Learned estimates of DFT results (not calculations).

When cubic ordered Zr$_{0.75}$Ti$_{2.25}$Pd$_{4}$ (space group I$\bar{4}$3m) is calculated with ML-r2SCAN meta-GGA, the ΔE$_{f}$ is -0.61 eV atom⁻¹. When the (001) surface of LaH16C7N8O8 (space group C2) (from the bulk band edges) is calculated with ML-r2SCAN meta-GGA, the ionization potential is 6.56 eV. We ran ML-r2SCAN meta-GGA on tetragonal Rb$_{2}$NaLi$_{3}$Mg$_{3}$Se$_{6}$ (space group I$\bar{4}$m2) and found that its average electron effective mass is 0.28 m_0. We ran ML-RPBE on orthorhombic intermetallic YGa$_{4}$Co$_{22}$Ir(0 1 0) surface (space group Cmcm) and found that its RPBE-calculated carbon adsorption energy ΔE_C* is 1.80 eV. We ran ML-r²SCAN+rVV10 with HSE06 band edges on LaAlO$_{3}$ (11$\bar{2}$0) (rhombohedral perovskite structure) covered by CuPd (110) and found that its n-type Schottky barrier height is 1.96 eV. When a BaTiO$_{3}$/AgSbO$_{3}$ heterostructure (substrate: LaAl$_{0.75}$Sc$_{0.25}$O$_{3}$(001)) is calculated with an ML model of a dielectric-dependent hybrid+SOC (remark: this method failed a lab check), the valence band offset of BaTiO$_{3}$ with respect to AgSbO$_{3}$ is -0.33 eV. We ran ML-r²SCAN+rVV10 on tetragonal intermetallic LaYRu(1 1 4) surface (space group I4mm) and found that its specific surface energy is 1.01 J/m2. When an In$_{0.5625}$Al$_{0.4375}$As$_{0.1875}$P$_{0.8125}$/Zn$_{0.375}$Cd$_{0.1875}$Mg$_{0.4375}$Se heterostructure (substrate: InP(001)) is calculated with ML-HSE06+SOC (remark: this method failed a lab check), the conduction band offset of Zn$_{0.375}$Cd$_{0.1875}$Mg$_{0.4375}$Se with respect to In$_{0.5625}$Al$_{0.4375}$As$_{0.1875}$P$_{0.8125}$ is -0.18 eV.